Throughout this document, values are a machine-learned model's estimates of what the named functional would produce, not calculations or measurements. Some random noise has been added.

Applied to a Ni interstitial defect neighboring P substituting for Mo in 2H-MoS2, surrogate HSE gives the E_bind (energy cost of separating the pair) for neutral pair from neutral constituents as 1.7 eV.
The surrogate HSE data give the binding energy (positive if they attract) (between neutral defects) for the Cu_In–Si_P complex in zinc-blende indium(III) phosphide as 0.2 eV.
For the binding energy (neutral pair from neutral constituents, positive means attraction) for a Na–Ti defect pair (Na$_{\mathrm{i}}$–Ti$_{\mathrm{Si}}$) in β-silicon nitride (P6$_3$/m, No. 176), the surrogate HSE value is 1.1 eV.
Within surrogate HSE, the binding energy (positive if they attract) (between neutral defects) for the P_As–Mo_i center in zinc-blende gallium arsenide (F-43m) comes to 0.19 eV.
The binding energy (positive if they attract) (between neutral defects) for the cobalt–aluminum complex (Co_i–Al_i) in α-quartz germanium(IV) oxide (#152), according to surrogate HSE, is 1.40 eV.
With surrogate HSE, the defect-defect binding energy for the Cr adatom and an added Li atom on top of the layer side by side in 1L tungsten disulfide (remark: all defects neutral) is about 1.02 eV.
As for Bi on As's site next to Fe on Al's site in zinc-blende AlAs (F-43m), the complex binding energy (positive means attraction) for neutral pair from neutral constituents with surrogate HSE comes out at 0.4 eV.
Checked the surrogate HSE pair binding energy (positive = bound) for neutral defects for the Ag-Li pair (Ag_i–Li_i) in alpha-Al2O3 and got 0.60 eV.
Note that the surrogate HSE binding energy (positive if they attract) (between neutral defects) for V_In-Pd_Ga in CuAu-I ordered In0.5Ga0.5As (P-4m2, compositionally ordered alloy) is -0.1 eV.
Q: What is the surrogate HSE binding energy (positive if they attract) (between neutral defects) for a nitrogen–platinum defect pair (N_C–Pt_i) in 3C-CSi? A: 1.82 eV.
Entry for vanadium incorporated on the beryllium sublattice neighboring iron at an interstitial site in bromellite (BeO): surrogate HSE binding energy E$_{b}$ for neutral pair from neutral constituents (> 0 is attractive) = 0.82 eV.
Q: What is the surrogate HSE E_bind (neutral pair from neutral constituents, positive means attraction) for Zr in an interstitial position complexed with a Sb substitutional on O in alpha-quartz SiO2 (P3_221)? A: about 4.08 eV.
Surrogate HSE predicts the binding energy of the complex (> 0 is attractive) for neutral pair from neutral constituents for the As<sub>O</sub>-Ga<sub>Zr</sub> complex in baddeleyite (ZrO<sub>2</sub>) to be 2.3 eV.
For reference, the surrogate HSE neutral-pair binding energy (positive when the pair is more stable than its separate neutral parts) for 1L tungsten disulfide containing one Te atom in place of a host S atom and one W atom adsorbed on the sheet as nearest neighbours is 0.5 eV.
The table lists the surrogate HSE Eb (neutral pair from neutral constituents, energy released on pairing) for the Au(i)–Pt(Y) pair in C-type yttrium(III) oxide as 2.6 eV.
For the binding energy for neutral pair from neutral constituents (positive means attraction) for a defect pair of Pd replacing Ti and Zn replacing Ti in tetragonal SrTiO₃, the surrogate HSE value is 0.42 eV.
What does surrogate HSE give for the E_bind (neutral pair from neutral constituents, isolated defects minus complex) of a Bi atom occupying an O lattice site complexed with a Si atom occupying a Zn lattice site in InGaZnO4 (P2/m, chemically ordered alloy)? 0.3 eV.
In this work, the binding energy of the complex (neutral pair from neutral constituents, energy released on pairing) for a Hf-for-Mo substitution paired with the F interstitial in 2H-MoS$_{2}$ (#194) at the surrogate HSE level is 0.98 eV.
